Estimates, from a fitted model

# ML-estimated energy of formation [eV/atom]; ML-estimated melting point [K]; ML-estimated Debye temperature [K]; ML-estimated volume per atom V₀ [Å³]; ML-estimated room-temperature thermal conductivity [W/(m K)]
CeOs2, -0.26, 2111, 192, 18.58, 8.4
Tb0.75Gd0.25CuO2.968, -2.36, 1666, 447, 11.42, 3.26
NbCu5, 0.01, 1299, 344, 12.82, 37.5
CeN0.8836C0.0564, -1.67, 2424, 373, 16.43, 8.1
As2S2.55Se0.45, -0.18, 604, 198, 24.0, 1.33
Rb2SeBr6, -1.03, 875, 138, 32.4, 0.56
InH4Se2NO8, -0.98, 646, 279, 11.85, 1.25
PrFe2, -0.01, 1292, 241, 17.70, 8.7